Surrogate-model predictions

Q: What does estimated HSE give for the Mn–Ge complex (MnLa–GeLa) in rhombohedral lanthanum aluminate [R$\bar{3}$c] (remark: shallow levels aren't counted)?
A: The (3-/5-) transition level above the valence band is 5.23 eV.

Q: What does ML-predicted HSE give for Sn on Si's site next to Te on O's site in α-quartz SiO2 [P3221] (remark: shallow levels aren't counted)?
A: The (0/1-) acceptor level above the valence band is 5.97 eV.

Task: estimate the ML-estimated HSE result for the Nb–Cd complex (NbZr–CdZr) in monoclinic zirconia [P2$_{1}$/c].
Answer: binding energy E$_{b}$ (positive means attraction) for ($\mathrm{Cd_{Zr}}$-$\mathrm{Nb_{Zr}}$)$^{1+}$ formed from $\mathrm{Cd_{Zr}}^{0}$ + $\mathrm{Nb_{Zr}}^{1+}$ 0.23 eV

Q: What does surrogate r²SCAN give for Cl migration by the interstitial mechanism in ZrSiO4 [I41/amd] (zircon-type, charge +3)?
A: The migration barrier is 1 eV.

Q: What does surrogate r²SCAN give for Au migration by the interstitial mechanism in BN [F-43m] (zinc-blende, charge -1)?
A: The migration barrier is 2.39 eV.

Q: What does estimated r²SCAN give for In migration by the interstitial mechanism in CdTe [F-43m] (zinc-blende, charge +3)?
A: The migration barrier is 1.04 eV.

Q: What does ML-HSE give for interstitial Mn ($\mathrm{Mn_{i}}$) diffusion in corundum alumina [R$\bar{3}$c] (charge state +2)?
A: The migration barrier is 3.45 eV.

Task: estimate the estimated r²SCAN result for interstitial vanadium diffusion in 4H-silicon carbide [P6$_{3}$mc] (charge state -1).
Answer: migration barrier 2.73 eV

Task: estimate the ML-predicted HSE result for the H–Ti complex ($\mathrm{H_{i}}$–$\mathrm{Ti_{C}}$) in cubic diamond (carbon).
Answer: binding energy E$_{b}$ (positive means attraction) for neutral pair from neutral constituents 0.44 eV

Q: What does estimated r²SCAN give for diffusion of the $\mathrm{Te_{O}}$-$\mathrm{Va_{O}}$ complex in bixbyite indium oxide [Ia$\bar{3}$] (charge state 0)?
A: The migration barrier is 3.15 eV.

Task: estimate the estimated HSE result for Li on Al's site next to interstitial Be in wurtzite AlN [P63mc] (remark: shallow levels aren't counted).
Answer: (1+/0) donor level above the valence band 0.72 eV

Task: estimate the ML-estimated r²SCAN result for interstitial Ru ($\mathrm{Ru_{i}}$) diffusion in zinc-blende gallium phosphide [F$\bar{4}$3m] (charge state +4).
Answer: migration barrier 1.82 eV

Q: What does ML-estimated HSE give for the Si–Se complex (SiGa–SeAs) in zinc-blende gallium arsenide [F$\bar{4}$3m] (remark: shallow levels aren't counted)?
A: The (2+/0) transition level above the valence band is 1.11 eV.

Task: estimate the estimated HSE result for diffusion of the $\mathrm{C_{Y}}$-$\mathrm{Va_{Y}}$ complex in rhombohedral yttrium oxyfluoride [R$\bar{3}$m] (charge state -2).
Answer: migration barrier 2.9 eV

Task: estimate the ML-predicted HSE result for the Ta–Nb complex (TaHf–NbHf) in baddeleyite-type hafnium oxide.
Answer: binding energy E$_{b}$ (positive means attraction) for ($\mathrm{Nb_{Hf}}$-$\mathrm{Ta_{Hf}}$)$^{2-}$ formed from $\mathrm{Nb_{Hf}}^{1-}$ + $\mathrm{Ta_{Hf}}^{1-}$ -0.07 eV

Q: What does surrogate HSE give for the Si–F complex (SiZn–FO) in monoclinic IGZO [P2/m] (ordered mixed crystal)?
A: The binding energy E$_{b}$ (positive means attraction) for ($\mathrm{F_{O}}$-$\mathrm{Si_{Zn}}$)$^{3+}$ formed from $\mathrm{F_{O}}^{1+}$ + $\mathrm{Si_{Zn}}^{2+}$ is -0.77 eV.